Values estimated by a neural network (not first-principles results)

Q: What does ML-DFT-r2SCAN give for EuScO3 (Pnma)?
A: The shear modulus is 85 GPa.

Task: estimate the ML-HSE06 + spin-orbit coupling result for InxGa1−xP (x = 0.4375)/MgS (substrate: GaAs(001)) (remark: this method failed a lab check).
Answer: electron barrier from the first layer into the second 0.42 eV

Task: estimate the ML-r2SCAN+rVV10 result for a (0001) slab of PoSb4OsO14 (No. 194).
Answer: ionization potential 5.40 eV

Q: What does ML-DFT-r2SCAN give for the Mg_Zr–Zr_Mg double antisite in MgZrO3 (No. 62) (charge: 0)?
A: The energy to exchange two nearby atoms is 0.97 eV.

Q: What does ML-DFT-r2SCAN give for SrCu2P2 (I4/mmm)?
A: The shear modulus is 46.1 GPa.

Task: estimate the ML-r2SCAN+rVV10 result for Y6PSe2S3 (No. 12).
Answer: shear modulus 53 GPa

Task: estimate the ML-DFT-r2SCAN result for a (0001) slab of ZrNbNi6 (No. 187).
Answer: work function 4.71 eV

Task: estimate the ML-r2SCAN+rVV10 result for Ba7RaAl4Ga4Te20 (Cmc21).
Answer: mean electron mass 0.40 electron masses

Q: What does ML-DFT-r2SCAN give for FeScO3 (R-3c) (at 300 K)?
A: The isotopically pure lattice thermal conductivity is 10.3 W/(m K).

Task: estimate the ML-DFT-r2SCAN result for NaYSn4 (No. 140).
Answer: shear modulus 25.1 GPa

Task: estimate the ML-HSE06 + spin-orbit coupling result for In0.6875Al0.3125P/ZnSe on InP(001) (remark: this method failed a lab check).
Answer: electron barrier from the first layer into the second -0.15 eV

Q: What does ML-r2SCAN+rVV10 with HSE06 band edges give for Ba(110) bonded to BaWO4(001)?
A: The electron barrier is 0.72 eV.